ML-r²SCAN with HSE06 band edges predicts that Se on As's site in UGa3As2Se2 (P-4m2) (remark: further charges may be stable) has a transition level ε(+1/0) measured from the VBM of 0.9 eV.

ML-r2SCAN predicts that Sr2Al2Si (#12) has a Drude plasma frequency of 2.4 eV.

ML-r²SCAN+rVV10 predicts that Cs4CdSb2Br8Cl4 (#7) has an electron band mass of 0.6 m₀.

ML-r²SCAN+rVV10 predicts that K(110) on Nb2C(01−12) (anti-CdI2 structure) (remark: this method failed a lab check) has an interfacial work of separation of 0.9 J m-2.

ML-r2SCAN predicts that HfAgB (#164) has a ΔH_f of -0.5 eV/atom.

ML-r2SCAN gives ScAu2Ge (Cmcm) a Drude plasma frequency of 3.9 eV.

ML-HSE06 + spin-orbit coupling predicts that HgxMg1−xTe (x = 0.5)/InxAl1−xSb (x = 0.8125) on a (001) In0.875Al0.125Sb substrate (remark: this method failed a lab check) has a VBO (Hg0.5Mg0.5Te relative to In0.8125Al0.1875Sb) of -0.6 eV.

ML-r²SCAN+rVV10 with HSE06 band edges predicts that the point defect Au_Ba in BaAu2SnS4 (#20) (optimal growth conditions for forming the defect) (remark: further charges may be stable) has a formation energy (E_F = E_g/2) of 1.4 eV.

ML-r2SCAN predicts that Ag8Te4SeS5 (#13) has a total (electronic + ionic) dielectric constant of 22.

ML-r2SCAN predicts that LaY3Co (C2/m) has a K_0 of 38 GPa.

ML-r2SCAN predicts that amorphous Al41La32Si27 oxide (remark: a learned potential made the glass) has an E_form of -3.3 eV/atom.

ML-r²SCAN+rVV10 predicts that orthorhombic Ge2ON2(100) on top of rock-salt GdSb(100) (remark: this method failed a lab check) has an interfacial work of separation of 2.2 J m-2.